Rough figures, taken from calculations and perturbed at random.

Based on approximate DFT-r2SCAN, the binding energy of the complex (positive if bound) for Hᵢ¹⁻ + Hᵢ¹⁺ ⇌ (Hᵢ-Hᵢ)⁰ for a Hᵢ-Hᵢ pair in sphalerite zinc telluride is estimated at 2.67 eV.
For the acceptor ionization energy (0/1-) for a Sc_Hf-Mg_Hf pair in ordered Hf₀.₅Zr₀.₅O₂ (Pc, ordered alloy) (remark: the host may rearrange around Mg_Hf–Sc_Hf(0)), the approximate PBE0 value is 1.54 eV.
For a system consisting of a V_O-Ga_Ge pair in tetragonal germanium dioxide, the approximate DFT-r2SCAN (1+/1-) CTL above the VBM is 1.88 eV.
Approximate DFT-r2SCAN puts the metastable (2+/1+) CTL above the VBM for a F_O-F_O pair in theta-alumina at about 5.28 eV.
Next is the interface of InAs on GaSb(001), where approximate DFT-r2SCAN puts the electron barrier from GaSb into InAs at about -0.7 eV.
Approximate DFT-r2SCAN puts the lowest energy found relative to the nearest-neighbour configuration for defects 4.45 Å apart in charge state -4 for a Sr_Hf-C_O pair in baddeleyite-type hafnium oxide at -0.95 eV.
Approximate DFT-r2SCAN maximum saddle-point energy of jumps in which the solute moves for diffusion of the F_O-V_O complex in indium oxide (In₂O₃) (Ia3̄, bixbyite, singly positive) (remark: r2SCAN's barrier changed by -0.48 eV from the smaller supercell to the larger, so it may not be converged in the cell's size; The final single points moved r2SCAN's barrier by +0.17 eV, so it depends on the k-points, or on which electronic state a run finds; At the lowest form or the saddle a carrier is only weakly bound, and spreads over much of the supercell): 1.4 eV.
With the approximate DFT-r2SCAN functional, the lowest energy found relative to the nearest-neighbour configuration for defects 4.36 Å apart in charge state 0 for a P_Si-B_Si pair in 4H-silicon carbide works out to 0.09 eV.
If approximate DFT-r2SCAN is used for interstitial ruthenium (Ruᵢ) diffusion in germanium (Ge) (Fd3̄m, diamond-cubic, net charge 0, unpaired electrons: 2), the resulting migration energy (E_m) for three-dimensional transport is 0.8 eV.
The approximate r2SCAN+rVV10 with HSE06 band edges number for the hole barrier from GeSe into BiOCl of 1L-BiOCl/1L-GeSe (remark: this method failed a lab check: barrier for holes) is 3.2 eV.
In approximate DFT-r2SCAN, the single-vacancy formation energy associated with diffusion of the Si_Ta-V_Ta complex in tantalum (Ta) (Im3̄m, bcc) is 2.76 eV.
Checked the approximate DFT-HSE06 binding energy of the complex (positive if bound) for F_O¹⁺ + N_O⁴⁺ ⇌ (F_O-N_O)⁵⁺ for a N_O-F_O pair in cubic yttrium oxide (remark: F_O–N_O(+5) may not be converged) and got about -1.00 eV.
